Estimated by a model fitted to DFT

With estimated r2SCAN+rVV10, we obtain for the half-Heusler LiAlSi(100)/orthorhombic CaNb2O4(100) interface a work of separation of 1.5 J/m².

Calculations on the tetragonal SrNb4O6(001)/α-GaGeTe(0001) interface with estimated r2SCAN+rVV10 (remark: this method failed a lab check: work of separation) yield a work of separation of 0.7 J/m².